Learned estimates of DFT results for known or invented materials (not first-principles results):

ML-r²SCAN run on Sr3Zr3TaOs2 (I4mm) finished: shear modulus = 24.3 GPa
ML-r²SCAN run on Hf2ZnPd (#38) finished: shear modulus = 44.6 GPa
ML-r²SCAN run on Sc2TiInN (#123) finished: shear modulus = 87 GPa
ML-r²SCAN run on Y2W3O12 (#14) finished: shear modulus = 29.9 GPa
ML-r2SCAN+rVV10 run on RbIr2Li2 (#139) finished: shear modulus = 19.5 GPa
ML-r²SCAN run on Zr2Ti3Al (P312) finished: shear modulus = 48.8 GPa
ML-r²SCAN run on ZrMnAl5 (#229) finished: shear modulus = 70 GPa
ML-r²SCAN run on PaPtO (#198) finished: shear modulus = 39.7 GPa
ML-r²SCAN run on La5AsTe4 (#139) finished: shear modulus = 28.3 GPa
ML-r²SCAN run on Hf4NiGa (#97) finished: shear modulus = 31.5 GPa
ML-r²SCAN run on Sr5Au2Ga (#140) finished: shear modulus = 13.0 GPa
ML-r2SCAN+U run on Sr6In2RuO12 (#40) finished: shear modulus = 54 GPa